{"compound": "Mg9TiCu2N8O4", "space_group": "I4/mmm, tetragonal", "system": "Mg_Ti–Ti_Mg double antisite, charge: 0", "method": "ML-r2SCAN+U", "formation energy of a close antisite pair [eV]": 0.34}
{"compound": "Ca3NiCr2O9", "space_group": "P63/mmc, hexagonal", "system": "Ni_Cr–Cr_Ni double antisite, charge: 0", "method": "ML-r2SCAN+U", "formation energy of a close antisite pair [eV]": 0.96}
{"compound": "LiIrB", "space_group": "Fddd", "system": "B and Ir on each other's sites, charge: 0", "method": "ML-DFT (r2SCAN)", "formation energy of a close antisite pair [eV]": 3.05}
{"compound": "BaNi2As2", "space_group": "I4/mmm, tetragonal", "system": "As_Ni–Ni_As double antisite, charge: 0", "method": "ML-DFT (r2SCAN)", "formation energy of a close antisite pair [eV]": 2.90}
{"compound": "chalcopyrite BeGeP2", "system": "Be_Ge–Ge_Be double antisite, charge: 0", "method": "ML-DFT (r2SCAN)", "formation energy of a close antisite pair [eV]": 0.93}
{"compound": "BiHgSbS4", "space_group": "C2/m", "system": "Hg and Bi on each other's sites, charge: 0", "method": "ML-r2SCAN+rVV10", "formation energy of a close antisite pair [eV]": 0.74}
{"compound": "Ni3As4O6F6", "space_group": "I-43m", "system": "Ni and As on each other's sites, charge: 0", "method": "ML-r2SCAN+U", "formation energy of a close antisite pair [eV]": 3.03}
{"compound": "HgSn2SbAs", "space_group": "Imma, orthorhombic", "system": "As_Sn–Sn_As double antisite, charge: 0", "method": "ML-DFT (r2SCAN)", "formation energy of a close antisite pair [eV]": 0.38}
{"compound": "ordered Sn0.5Ge0.5F3", "space_group": "R-3, rhombohedral", "system": "Sn_Ge–Ge_Sn double antisite, charge: 0", "method": "ML-r2SCAN+rVV10", "formation energy of a close antisite pair [eV]": 2.46}
{"compound": "MnV10Cr4Si4C2", "space_group": "Pm, monoclinic", "system": "single V ↔ Si site swap, charge: 0", "method": "ML-DFT (r2SCAN)", "formation energy of a close antisite pair [eV]": 1.57}
{"compound": "YScTeO6", "space_group": "P-1, triclinic", "system": "Te_Sc–Sc_Te double antisite, charge: 0", "method": "ML-r2SCAN+U", "formation energy of a close antisite pair [eV]": 2.39}
{"compound": "NiAl4", "space_group": "Cm", "system": "Al and Ni on each other's sites, charge: 0", "method": "ML-DFT (r2SCAN)", "formation energy of a close antisite pair [eV]": 1.39}
{"compound": "Sr2MnRh3Ge4", "space_group": "P-4m2", "system": "Mn and Rh on each other's sites, charge: 0", "method": "ML-DFT (r2SCAN)", "formation energy of a close antisite pair [eV]": 0.14}
{"compound": "Cd3CuSe4", "space_group": "P-43m, cubic", "system": "Cd_Cu–Cu_Cd double antisite, charge: 0", "method": "ML-r2SCAN+rVV10", "formation energy of a close antisite pair [eV]": -0.03}
{"compound": "CaZn4Sn", "space_group": "F-43m", "system": "Ca and Sn on each other's sites, charge: 0", "method": "ML-DFT (r2SCAN)", "formation energy of a close antisite pair [eV]": 0.49}
{"compound": "CoGa3", "space_group": "I41/acd, tetragonal", "system": "Co_Ga–Ga_Co double antisite, charge: 0", "method": "ML-DFT (r2SCAN)", "formation energy of a close antisite pair [eV]": 1.43}